Machine-learning estimates, not calculations

1. diamond (C), Ge on C's site next to Sc on C's site: surrogate HSE06 binding energy at E_F = the valence band's top 1.98 eV
2. sphalerite-type CdTe, P_Te-Ti_Cd complex: surrogate HSE06 binding energy of the pair in charge state 0 0.51 eV
3. wurtzite AlN, W_Al substitutional defect directly beside Li substituting for Al: estimated HSE06 energy released by the reaction Li_Al(-2) + W_Al(0) → Li_Al–W_Al(-2) 0.28 eV
4. SiGe, ordered as zinc blende (the real alloy is random), substitutional Au on the Ge site as a nearest neighbour of the O_i defect: ML-HSE06 E_B (neutral) 0.56 eV
5. monoclinic HfO2 (P21/c), complex of a Li_Hf substitution and Se on the O site: ML-HSE06 association energy for Li_Hf(-3) + Se_O(0) → Li_Hf–Se_O(-3) 1.13 eV
6. fluorite CeO2, substitutional Ba on the Ce sublattice paired with Ti substituting for Ce: ML-HSE06 neutral complex dissociation energy 1.05 eV
7. 4H-SiC, chlorine in place of one carbon atom next to fluorine substituting for carbon: ML-predicted HSE06 binding energy (positive if they attract) (Cl_C(0) + F_C(+1) → Cl_C–F_C(+1)) 1.51 eV
8. HfZrO4 (Pc), complex of arsenic in place of one hafnium atom and a Zn_Zr substitution, an ordered alloy: surrogate HSE06 fixed-charge binding energy (q = 0) 0.62 eV